Calculated results with some random noise added

The first-neighbour pair formed by Sr substituting for Hf and F at a site normally held by O in HfO2 in Pca21 was studied in approximate HSE06, where its complex binding energy for total charge -1 equals 0.88 eV. C on O's site next to a vacancy of O in Hf0.5Zr0.5O2 in hafnia's polar orthorhombic form, with Hf and Zr in alternate (001) planes was studied in approximate HSE06, where its binding energy (positive if they attract) (C_O(0) + v_O(+2) → C_O–v_O(+2)) equals 1.64 eV. Within approximate HSE06, substitutional aluminum on the silicon sublattice next to nitrogen substituting for carbon in 4H-SiC is found to have an equilibrium binding energy at mid-gap of 1.04 eV. Al on Ga's site next to a vacancy of Ga in wurtzite GaN was studied in approximate HSE06, where its binding energy (positive if they attract) (Al_Ga(0) + v_Ga(-3) → Al_Ga–v_Ga(-3)) equals 0.03 eV. Within approximate HSE06, Ga on the Ti sublattice paired with Ga substituting for Ti at nearest-neighbour distance in rutile TiO2 in P42/mnm (remark: sensitive to the host's soft mode; Ga_Ti–Ga_Ti can rearrange into a lower defect) is found to have a binding energy of the neutral pair of 0.31 eV. Within approximate HSE06, substitutional Al on the Si site immediately neighbouring C at a site normally held by Si in silicon is found to have a binding energy (positive if they attract) (between neutral defects) of 0.66 eV. Within approximate HSE06, the Mg_B-V_B pair in BN in F-43m (remark: Mg_B–v_B(0) can rearrange into a lower defect; Mg_B–v_B can rearrange into a lower defect) is found to have a E_B (neutral) of 1.46 eV. A nearest-neighbor pair of N on the O site and a C_Al substitution in corundum (Al2O3) was studied in approximate HSE06 (remark: C_Al–N_O(+4) has rearranged away from the named sites), where its complex binding energy, C_Al(+1) + N_O(+3) → C_Al–N_O(+4) equals 2.23 eV. The Ti_Ga-V_Ga complex in β-Ga2O3 was studied in approximate HSE06 (remark: v_Ga can rearrange into a lower defect), where its binding energy for Ti_Ga(+1) + v_Ga(-1) → Ti_Ga–v_Ga(0) equals 0.31 eV. Within approximate HSE06, a complex of B occupying one Ga site and the Ga-on-As substitution at nearest-neighbour separation in zinc-blende GaAs (remark: B_Ga–Ga_As(-2) can rearrange into a lower defect; B_Ga–Ga_As can rearrange into a lower defect) is found to have a complex binding energy with E_F at the conduction band's bottom of 0.46 eV. The C_N-C_N pair in β-Si3N4 was studied in approximate HSE06, where its neutral binding energy equals 2.19 eV. Within approximate HSE06, F substituting for O paired with substitutional Sn on the Zn site at nearest-neighbour distance in wurtzite ZnO in P63mc is found to have a defect-pair binding energy for F_O(+1) + Sn_Zn(+2) → F_O–Sn_Zn(+3) of -1.06 eV.